ML estimates for real and hypothetical materials (not first-principles results):

Compound & Symmetry & Case & Method & Remark & Result \\
\hline
amorphous Se59Ge18Te23 & - & - & ML-r²SCAN+rVV10 & a learned potential made the glass & formation energy -0.08 eV/atom \\
trigonal TiSe$_{2}$(0001)/perovskite SrBiO$_{3}$(010) & - & - & ML-r²SCAN+rVV10 & this method failed a lab check & work of separation 0.43 J/m² \\
Si$_{0.891}$N$_{0.109}$:H glass (36 at.% H, 2.137 g/cm3) & - & - & ML-r²SCAN & a learned potential made the glass & static dielectric constant 11.8 \\
AlAs$_{1-x}$P$_{x}$ (x = 0.8125)/In$_{x}$Ga$_{1-x}$P (x = 0.1875) heterojunction, (001) orientation, at the in-plane lattice constant of Al$_{0.25}$Ga$_{0.75}$P & - & - & ML-HSE06 + SOC & this method failed a lab check & hole barrier from the first layer into the second -0.50 eV \\
K2PbPuTe4 & P1 & - & ML-r²SCAN+rVV10 & - & formation energy -1.06 eV/atom \\
Mg$_{3}$Mn$_{9}$O$_{16}$ & P$\bar{4}$m2 & (101)-oriented surface & an ML model of the study of adsorption in HSE06 (starting from r²SCAN's structures) & - & adsorption energy of CO by HSE06 -0.58 eV \\
Hf$_{4}$C$_{2}$As & Cmcm & - & ML-r²SCAN & - & formation energy -1.01 eV/atom \\
Mg$_{15}$PdS$_{16}$ & P6$_{3}$mc & - & ML-r²SCAN & without LO-TO splitting & highest zone-center phonon frequency 393 cm-1 \\
Sc2CrAl & Cmcm & (111) surface & ML-r²SCAN & - & work function 3.51 eV \\
RbLa$_{7}$HfZr$_{7}$F$_{54}$ & P2$_{1}$ & - & ML-r²SCAN & - & electronic permittivity 2.31 \\
InGaO$_{3}$ & Pnma & (100)-oriented surface & ML-r²SCAN & - & ionization energy 6.94 eV \\
Ba$_{3}$Nb$_{2}$Cr$_{6}$As$_{2}$O$_{20}$ & Pa$\bar{3}$ & - & ML-r²SCAN & - & estimated band gap 1.84 eV \\
amorphous Ta54Al46 oxide & - & - & ML-r²SCAN+rVV10 & a learned potential made the glass & Young's modulus 107 GPa \\
Li$_{2}$Tl$_{4}$VH$_{6}$PdCl$_{6}$ & R3 & - & ML-r²SCAN+U & without LO-TO splitting & highest zone-center phonon frequency 1888 cm-1 \\
NASICON-type NaHf$_{2}$(AsO$_{4}$)$_{3}$ & - & - & ML-r²SCAN & - & hole mass 2.63 m_e \\
tantalum(III) nitride & Fm$\bar{3}$m & (100)-oriented surface & ML-RPBE & - & adsorption energy of H by RPBE -0.35 eV \\
Ba$_{6}$SrZnO$_{2}$ & Pm & - & ML-r²SCAN & - & phonon-limited resistivity at 300 K 108 μΩ cm \\
crystalline Zr$_{3}$Nb on amorphous HfO$_{2}$ & - & - & ML-r²SCAN & a learned potential made the glass; this method failed a lab check & effective work function 3.59 eV \\
Te-S-Sb glass (6 at.% S and 4 at.% Sb, balance Te) & - & - & ML-r²SCAN+rVV10 & a learned potential made the glass & formation energy 0.11 eV/atom \\
Ti$_{4}$Co$_{2}$Si$_{3}$C & P4/m & neutral V$_{Si}$ center, Si-rich growth conditions & ML-r²SCAN & - & formation energy 3.10 eV \\
AgInF$_{4}$ & P2$_{1}$/c & F$_{In}$ center & ML-r²SCAN+rVV10 with HSE06 band edges & further charges may be stable & transition level above valence band (+1/0) 0.51 eV \\
Ca$_{2}$Ce$_{2}$Ge$_{2}$N & C2/m & neutral V$_{N}$ center, N-rich growth conditions & ML-r²SCAN & - & formation energy 3.52 eV \\
SrIn$_{2}$Br$_{6}$·5H$_{2}$O & C2/c & - & ML-r²SCAN & - & bulk modulus 18.3 GPa \\
Sr$_{2}$CuO$_{2}$Br & R$\bar{3}$m & Ce$_{Sr}$ center & ML-HSE & further charges may be stable & transition level above valence band (+1/0) 3.49 eV \\